Estimated by a model fitted to DFT

ML-r2SCAN+rVV10 predicts that the ZrOS(100)/Cu₃TaTe₄(100) interface has a work of separation of 0.85 J m⁻². ML-r2SCAN+rVV10 predicts that the WC(10-10)/PdGa(110) interface has a work of separation of 2.79 J m⁻². ML-r2SCAN+rVV10 gives the Sm(0001)/TlI(010) interface (remark: this method failed a lab check: work of separation) a work of separation of 1.15 J m⁻². ML-r2SCAN+rVV10 gives the KMgF₃(100)/MnO₂(100) interface a work of separation of 0.95 J m⁻². ML-r2SCAN+rVV10 predicts that Pm-3m FeNi3(100) on P63/mmc Re(0001) has a work of separation of 5.7 J m⁻². ML-r2SCAN+rVV10 gives P-3m1 ZrTe2(0001) on Fm-3m PtIn2(111) a work of separation of 0.61 J m⁻². ML-r2SCAN+rVV10 predicts that the ScNi₂(110)/Al(110) interface has a work of separation of 4.37 J m⁻². ML-r2SCAN+rVV10 gives the Ti₃AlC(110)/RuSb₂(010) interface (remark: this method failed a lab check: work of separation) a work of separation of 2.96 J m⁻². ML-r2SCAN+rVV10 predicts that the CrO₂(100)/VTc(100) interface has a work of separation of 3.92 J m⁻². ML-r2SCAN+rVV10 gives the NbB(010)/TbVO₄(110) interface (remark: this method failed a lab check: work of separation) a work of separation of 2.33 J m⁻². ML-r2SCAN+rVV10 predicts that I41/amd Sn(110) on P6/mmm LaCu2(10-11) has a work of separation of 2.11 J m⁻². ML-r2SCAN+rVV10 gives the FeNi₃(111)/Mo₅Si₃(110) interface a work of separation of 4.22 J m⁻². ML-r2SCAN+rVV10 predicts that I41/amd Mo2N(100) on F-43m AlSb(111)A (remark: this method failed a lab check: work of separation) has a work of separation of 1.82 J m⁻². ML-r2SCAN+rVV10 predicts that the NbGe₂(10-10)/ScAlN₂(110) [wurtzite (10-10)] interface (remark: this method failed a lab check: work of separation) has a work of separation of 2.55 J m⁻². ML-r2SCAN+rVV10 predicts that the TaSi₂(10-10)/ZrRu(110) interface has a work of separation of 4.37 J m⁻². ML-r2SCAN+rVV10 predicts that the Cr₃C(001)/hexagonal La(0001) interface has a work of separation of 3.2 J m⁻².